A fitted model's guesses for possibly hypothetical materials (not first-principles results)

Formula	Symmetry	Case	Functional	Remark	Result
P41212 Ti5Si4(100) on Cmc21 Si2N2O(100)	-	-	ML-r²SCAN+rVV10	this method failed a lab check	separation work 3.31 J/m²
YBaPO	No. 166	single Y ↔ Ba site swap, charge: 0	ML-r²SCAN	-	antisite pair formation energy (nearby sites) 1.62 eV
Ba2AlTaO6	No. 166	point defect O_i	ML-HSE	further charges may be stable	E(1+/0) - E_VBM 0.77 eV
Co3Ni3Sb4	No. 215	-	ML-r²SCAN	-	plasma energy 3.31 eV
Fe3Ir3Ru2	P-43m	-	ML-r²SCAN	-	plasma energy 3.18 eV
a-Zn0.5Hf0.5O0.91N0.39/1L MoSe2 heterojunction	-	-	ML-r²SCAN with hybrid band edges	a learned potential made the glass; this method failed a lab check	conduction band offset (CBO, barrier for electrons) 1.36 eV
ordered Zn0.5Hg0.5Se	No. 31	-	ML-r²SCANh	without LO-TO splitting	highest phonon wavenumber at q = 0 (without LO–TO splitting) 218 cm-1
RhPb/c-BN(001) Schottky junction	-	-	ML-r²SCAN with HSE06 band edges	this method failed a lab check	E_c − E_F at the interface 3.38 eV
ordered Sr2Mg0.75Zn2.25S5	No. 156	-	ML-r²SCAN	-	bulk modulus B 61 GPa
amorphous Te83Hf12Ti5 oxide	-	-	ML-r²SCAN+rVV10	a learned potential made the glass	Young modulus 51.8 GPa
BaNd2Gd2Zr2ZnO12	No. 2	(001) face, from the bulk band edges	ML-r²SCAN	4f levels left out	VBM depth below vacuum 4.78 eV
OsMnO6	No. 75	-	ML-HSE06, on the structure from r²SCAN+U	-	ε_∞ 8.8
Na5Zr5CuSn7	Amm2	-	ML-r²SCAN	-	bulk modulus B 51.6 GPa
a-Cu-Si-P (41 at.% Si and 18 at.% P, balance Cu)	-	-	ML-r²SCAN	a learned potential made the glass	formation energy relative to the pure elements 0.14 eV atom⁻¹
Al5SnBi3	P-43m	-	ML-r²SCAN+rVV10	-	E_form 0.14 eV atom⁻¹
orthorhombic InGaN2(100) [wurtzite (11-20)] on tetragonal LaOF(101)	-	-	ML-r²SCAN+rVV10 with HSE06 band edges	-	hole barrier from InGaN2 into LaOF 1.76 eV